# Predictions of a model fitted to DFT (not first-principles results)

Calculations on the hexagonal BN (0001)/cubic La (111) heterojunction with ML-r2SCAN+rVV10 with HSE06 band edges yield a valence offset (film less substrate) of -3.3 eV.
Calculations on the cubic Si (110)/cubic BaSnO3 (110) heterojunction with ML-r2SCAN+rVV10 with HSE06 band edges yield a valence offset (film less substrate) of 2.8 eV.
Calculations on the hexagonal InN (11-20)/cubic SrTe (100) heterojunction with ML-r2SCAN+rVV10 with HSE06 band edges yield a valence offset (film less substrate) of -0.5 eV.
With ML-r2SCAN+rVV10 with HSE06 band edges, we obtain for the pyrochlore Gd2Sn2O7 (110)/cubic antiperovskite Ca3PN (110) heterojunction, coincidence cell 2 (remark: 4f levels left out) a valence offset (film less substrate) of -3.5 eV.
With ML-r2SCAN+rVV10 with HSE06 band edges, we obtain for the rhombohedral Bi2Te2S (0001)/α-BiNbO4 (010) heterojunction a valence offset (film less substrate) of 0.7 eV.
With ML-r2SCAN+rVV10 with HSE06 band edges, we obtain for the tetragonal CuGaSe2 (110)/hexagonal InGaO3 (10-12) heterojunction a valence offset (film less substrate) of 2.9 eV.
Calculations on I-42m Zr3GeO8(103) on Fd-3m Si(110), fit 3 with ML-r2SCAN+rVV10 with HSE06 band edges yield a valence offset (film less substrate) of -3.6 eV.
With ML-r2SCAN+rVV10 with HSE06 band edges, we obtain for Pnma Sr2Sn(001) on R-3m Ca2AsI(10-14) a valence offset (film less substrate) of 1.5 eV.
Calculations on the cubic SrTiO3 (100)/orthorhombic BaNb2O6 (010) heterojunction with ML-r2SCAN+rVV10 with HSE06 band edges yield a valence offset (film less substrate) of 0.9 eV.
Calculations on F-43m ZnSe(110) on Pm-3m CsBr(110) with ML-r2SCAN+rVV10 with HSE06 band edges yield a valence offset (film less substrate) of 1.3 eV.
With ML-r2SCAN+rVV10 with HSE06 band edges, we obtain for the tetragonal Sr2ZnN2 (001)/sulvanite-type Cu3VSe4 (100) heterojunction a valence offset (film less substrate) of 1.1 eV.
Calculations on the rhombohedral GeSb2Te4 (0001)/orthorhombic SnS (100) heterojunction with ML-r2SCAN+rVV10 with HSE06 band edges yield a valence offset (film less substrate) of 0.1 eV.
With ML-r2SCAN+rVV10 with HSE06 band edges, we obtain for the cubic SnTe (100)/columbite MgNb2O6 (100) heterojunction a valence offset (film less substrate) of 4.0 eV.
Calculations on Fd-3m Ca2Ta2O7(110) on Pnma Sb2Se3(100) with ML-r2SCAN+rVV10 with HSE06 band edges yield a valence offset (film less substrate) of -0.8 eV.
With ML-r2SCAN+rVV10 with HSE06 band edges, we obtain for R-3m CdCN2(11-20) on R-3c Ga2O3(10-11) a valence offset (film less substrate) of 2.0 eV.
With ML-r2SCAN+rVV10 with HSE06 band edges, we obtain for the rhombohedral CrGeTe3 (0001)/orthorhombic Ag2BaSnSe4 (001) heterojunction a valence offset (film less substrate) of -0.3 eV.